Mo₄Ga₂C₃ [P6̄m2, hexagonal]
functional: ML-r²SCAN
imaginary dielectric function ε2 (interband only) at 0.5 eV: 33.2

Cr₃Hf₂Ga₃ [P1, triclinic]
functional: ML-r²SCAN
imaginary dielectric function ε2 (interband only) at 0.5 eV: 42.9

OOs₂ [Fd3̄m, cubic]
functional: ML-r²SCAN
imaginary dielectric function ε2 (interband only) at 0.5 eV: 56

LaNi3O9 [C2/m]
functional: ML-r²SCAN
imaginary dielectric function ε2 (interband only) at 0.5 eV: 8.3